Al₂PN (P3̄m1, no. 164) by ML-DFT-r2SCAN => ΔHf -0.9 eV/atom